Surrogate-model predictions

estimated r²SCAN+rVV10 run on YNiBi(110) on top of ScPtSb(110) finished: separation work = 2.98 J m⁻²